This document contains no calculations or measurements, only machine-learned estimates of what each named method would give. Some random noise has been added.

What does estimated r2SCAN meta-GGA give for the film-substrate work of separation (including relaxation, with the impurity remaining on the surface where it is more stable) of a layer of Li(110) on a substrate of Ta₂C(0001) with nitrogen at a coverage of 0.85 ML sandwiched between them (remark: not checked against measurements)? 3.6 J m-2.
As for the Al(001)/MgB₂(101̄1) boundary decorated with boron at a dose of 5.9e14 cm^-2 (remark: this method has passed no lab check, and failed one on pairs that react), the work of separation (relaxed, with the impurity staying on whichever surface gives the lower energy) with estimated r2SCAN+rVV10 comes out at about 2.33 J m-2.
For the work of separation after relaxation for a film of Al(111) on TiSi-terminated Ti₅Si₃(0001) with boron at an areal density of 10.5 nm^-2 at the interface (remark: not checked against measurements), the estimated r2SCAN meta-GGA value is about 2.2 J m-2.
In the case of the Cu(111)/N-terminated tungsten carbide-structured TaN(101̄2) boundary decorated with 9.7 carbon atoms per square nanometre (remark: not checked against measurements), the film-substrate work of separation (including relaxation, with the impurity remaining on the surface where it is more stable) from estimated r2SCAN meta-GGA is 1.34 J m-2.
Turning to an overlayer of Cu(001) on V₂O₅(001) with 4.9e14 boron atoms per square centimetre at the buried interface (remark: not checked against measurements), the estimated r2SCAN meta-GGA impurity-modified work of separation amounts to 1.08 J m-2.
With exchange and correlation described by estimated r2SCAN+rVV10, the impurity-modified work of separation for the Ru(0001)-on-O-terminated PdCoO₂(0001) interface carrying carbon at 1/4 monolayer coverage (remark: this method has passed no lab check, and failed one on pairs that react) is about 3.5 J m-2.
For TaN-terminated Ta₂N(101̄1) covered first with a sheet density of 7.1e14 boron atoms per cm² and then with Ba(110) (remark: not checked against measurements), the estimated r2SCAN meta-GGA relaxed separation energy per unit area is 1.6 J m-2.
Note that the estimated r2SCAN+rVV10 relaxed work of adhesion for the Sn(100)/Pd₂Si(112̄1) interface after the addition of 10.4 chlorine atoms per square nanometre (remark: this method has passed no lab check, and failed one on pairs that react) is 0.8 J m-2.
In estimated r2SCAN+rVV10, the impurity-modified work of separation associated with the Ru(0001)/Ti-terminated PbTiO₃(100) interface with carbon at 9.2 atoms per nm² (remark: this method failed a lab check: a work of adhesion's change between two substrates) is about 1.9 J m-2.
Evaluating the relaxed film-substrate work of separation for Au(001) on LiTaO₃(101̄0) with chlorine at 1.06 monolayer coverage trapped beneath the film (remark: not checked against measurements) with estimated r2SCAN meta-GGA gives 0.43 J m-2.
Q: What is the estimated r2SCAN+rVV10 work of separation for a layer of Ti(0001) on a substrate of ScN(001) with carbon at an areal density of 8.9 nm^-2 sandwiched between them (remark: this method failed its lab check)? A: about 2.25 J m-2.
Turning to In(101) on CeO₂(111) with 3.4 atoms of boron per square nanometre where the two meet (remark: not checked against measurements), the estimated r2SCAN meta-GGA work of separation after relaxation amounts to 0.68 J m-2.
